Crystal, Symmetry, Case, Theory, Remark, Result
tetragonal Y3NbAl6FeCo, P4/mmm, -, ML-DFT-r2SCAN, -, predicted E_gap 0.00 eV
Bi8Sb7VO32, P-1, -, ML-DFT-r2SCAN, -, predicted E_gap 2.40 eV
VRh3 on 3C-SiC(110), -, -, ML-DFT-r2SCAN, -, areal energy density of the interface 1.67 J m⁻²
amorphous Zn82Ga11Ti7 oxide, -, -, ML-r²SCAN+rVV10, a learned potential made the glass, mass per unit volume 5.36 g/cm³
glassy Ga18Ge33Sb12Te37, -, -, ML-r²SCAN+D3, a learned potential made the glass, predicted energy gap excluding band tails 1.12 eV
HfSe2 monolayer in contact with Pt3Sn (111), -, -, ML-r²SCAN+rVV10, -, work of adhesion W_adh for rigid separation 0.82 J m⁻²
InGaP2 (001) with an YAu overlayer, -, -, ML-DFT-r2SCAN, -, areal energy density of the interface -0.73 J m⁻²
monoclinic Sn3Pd2Pb3Se2O2, Pc, (011) slab, ML-DFT-r2SCAN, -, workfunction 4.25 eV
P-31m CdAs2O6 (10-10)/P63/m Ti3Se4 (10-10), -, -, ML-r²SCAN+rVV10, this method failed a lab check, ideal work of separation (W_sep) 2.48 J m⁻²
6H-SiC (0001) with a V3Si overlayer, -, -, ML-DFT-r2SCAN, -, areal energy density of the interface 2.06 J m⁻²
cubic MgNi2Sn, Fm-3m, -, "ML-r²SCAN, quasi-harmonic to first order", -, direction-averaged linear expansion coefficient α_L(300 K) computed with the r2SCAN functional 17.2 10⁻⁶/K
LiCaPO4, I-4, (110) surface, ML-DFT-r2SCAN, -, VBM depth below vacuum 6.38 eV
monoclinic Ac3Si2O8Cl, C2/c, "migration of the Ac vacancy, ion charge: 3, path: the easiest", ML-HSE06 on a learned potential's paths, -, diffusion barrier 2.45 eV
glassy B13C33N8Ta46 (mass density 2.765 g cm⁻³), -, -, ML-r²SCAN+rVV10, a learned potential made the glass, formation energy -0.13 eV per atom
Ag0.5K0.5TaO3/Ba0.5Sr0.5Hf0.75Ti0.25O3 on a (001) BiAlO3 substrate, -, -, an ML model of a dielectric-dependent hybrid + SOC, this method failed a lab check, barrier height for holes going from K0.5Ag0.5TaO3 to Ba0.5Sr0.5Hf0.75Ti0.25O3 0.56 eV
monoclinic C7H7N5S, C2/c, -, "ML-r²SCAN, without spin-orbit coupling, averaged at 300 K, over all directions", -, mean hole effective mass m_h* 7.5 m0
H-terminated diamond (100) with a MgIr2 overlayer, -, -, ML-r²SCAN with HSE06 band edges, this method failed a lab check, electron injection barrier 4.31 eV
glassy S20Sb30Se38Si12, -, -, ML-DFT-HSE06, a learned potential made the glass, predicted energy gap excluding band tails 2.24 eV
glassy Si0.56P0.44O2.22, -, -, ML-r²SCAN+rVV10, a learned potential made the glass, mass per unit volume 2.38 g/cm³
P42/nmc Nb4O5 (100)/P-31m BaSb2O6 (11-20), -, -, ML-r²SCAN+rVV10, this method failed a lab check, ideal work of separation (W_sep) 3.51 J m⁻²
orthorhombic HfSiO4, Cmcm, H interstitial, "an ML model of the study of a defect (r²SCAN, against HSE06's band edges, with one trapped carrier's self-interaction removed)", further charges may be stable, "energy of formation of the defect with the Fermi energy at the gap centre, in the growth limit that favours it 0.79 eV"
trigonal MnSi2B2O8, P321, -, ML-DFT-r2SCAN, without LO-TO splitting, highest optical phonon frequency at Γ 1246 cm⁻¹
orthorhombic Lu2Ru3Si4, Pmma, -, ML-DFT-r2SCAN, -, bulk modulus 171 GPa
orthorhombic Ho2GaSe, Cmcm, "neutral Se-site vacancy, μ_Se at the Se-rich limit", ML-DFT-r2SCAN, -, formation energy E_f 4.81 eV
glassy Te0.5Ga0.3S0.2, -, -, ML-r²SCAN+rVV10, a learned potential made the glass, formation energy -0.31 eV per atom
glassy Al0.44Zr0.42Y0.14O1.71, -, -, ML-r²SCAN+rVV10, a learned potential made the glass, mass per unit volume 4.58 g/cm³
monoclinic RbBS3, P21/c, -, ML-DFT-HSE06, -, predicted E_gap 3.48 eV
Mo, -, dilute solid solution of niobium, ML-DFT-r2SCAN, -, enthalpy of solution from the pure element -0.48 eV
LaAu5, P6/mmm, -, ML-PBEsol + SOC, -, intrinsic resistivity at 300 K 32.4 μΩ cm
hexagonal Al, P63/mmc, dilute solid solution of cobalt, ML-DFT-r2SCAN, -, enthalpy of solution from the pure element -0.62 eV
glassy As23Ge3Se74, -, -, ML-r²SCAN+rVV10, a learned potential made the glass, formation energy 0.00 eV per atom
Sc2BeC2, I4/mmm, -, ML-r²SCAN+rVV10, -, predicted E_gap 0.00 eV